Calculated results with some random noise added

- CaF2 (Fm-3m), nitrogen migration by the interstitial mechanism, fluorite-type, charge +1, unpaired electrons: 2: approximate HSE06 long-range migration barrier (in all three dimensions) 1.04 eV
- GaAs (F-43m), +2 state of Se substituting As and migrating via a As vacancy, zinc-blende: approximate r2SCAN (remark: The guest and the vacancy have formal charges of one sign, so they may repel, and be kept together only by the definition) migration barrier (in all three dimensions) 2.77 eV